Compound	Space group	Theory	Remark	Predicted direct gap E$_{g}$^dir [eV]
double perovskite TaYBa$_{2}$O$_{6}$	Fm$\bar{3}$m	ML-HSE06 hybrid DFT	-	5.0
GaRbAsP$_{3}$	Pnma	ML-HSE06 hybrid DFT	-	1.6
Ni$_{2}$ZnCaF$_{8}$	Cc	ML-r²SCAN+U	-	5.0
V$_{2}$KO$_{5}$	Pmn2$_{1}$	ML-r²SCAN+U	-	1.3
Cd$_{14}$H$_{14}$BrFO$_{5}$	Cmcm	ML-r²SCAN+rVV10	-	1.0
ordered NaMg$_{0.5}$Cd$_{0.5}$I$_{3}$	R$\bar{3}$m	ML-r²SCAN+rVV10	-	2.7
IrCuNa$_{2}$O$_{4}$	P$\bar{3}$	ML-r²SCAN+U	-	0.4
MoV$_{3}$Ti$_{3}$Na$_{3}$I$_{25}$	C2	ML-r²SCAN+U+rVV10	-	0.6
Pd$_{4}$ZnTh$_{2}$LiFrSe$_{6}$	Pc	ML-HSE06 hybrid DFT	-	1.2
Ga8Se9O3	Cc	ML-HSE06 hybrid DFT	-	2.4
VMnAcO$_{6}$	P312	ML-r²SCAN+U	-	2.0
WAu$_{2}$O$_{6}$	Imm2	ML-HSE06 hybrid DFT	-	2.8
N$_{18}$H$_{16}$S$_{2}$	P$\bar{1}$	ML-HSE06 hybrid DFT	-	5.1
LiGdGe2N4	Pca21	ML-HSE06 hybrid DFT	-	4.0
SnH25C17S2N6	P-1	ML-HSE06 hybrid DFT	-	2.8
Sn$_{2}$Ca$_{3}$Ge$_{4}$O$_{14}$	C2/c	ML-HSE06 hybrid DFT	-	3.2
C$_{22}$H$_{19}$CuN$_{3}$O$_{5}$Y	P1	ML-HSE06 hybrid DFT	-	3.3
Fe$_{3}$Al$_{2}$MnNa$_{3}$H$_{18}$	P6$_{3}$	ML-r2SCAN meta-GGA	-	1.4
ScHICl	P6$_{3}$mc	ML-HSE06 hybrid DFT	-	3.2
InVPd	F$\bar{4}$3m	ML-r²SCAN+rVV10	-	0.5
RuRhBr$_{6}$	Cm	ML-HSE06 hybrid DFT	-	1.4
CdGe3As6	Pmmn	ML-r2SCAN meta-GGA	-	0.8
RbMgGaF6	Imma	ML-r2SCAN meta-GGA	-	6.9
Ba$_{2}$CdS$_{3}$O$_{9}$	P$\bar{1}$	ML-r²SCAN+U	-	4.3
H3RhO3	R3	ML-HSE06 hybrid DFT	-	3.7
Ba2GdNbO6	I4/m	ML-HSE06 hybrid DFT	-	4.5
Cu$_{2}$ErNaO$_{4}$	P4/nmm	ML-r2SCAN meta-GGA	4f levels left out	1.0
Tl$_{3}$AlLa$_{4}$Cl$_{7}$F$_{21}$	P2$_{1}$/m	ML-r²SCAN+rVV10	-	1.7
USrGa$_{2}$F$_{8}$	I$\bar{4}$	ML-HSE06 hybrid DFT	-	3.0
Co2Ag4BrCl7	Pbca	ML-r²SCAN+U	-	2.6
Sr2MgTeO6	C2/c	ML-r²SCAN+U	-	3.5
ZrFeAsO$_{6}$	P$\bar{3}$1c	ML-HSE06 hybrid DFT	-	3.4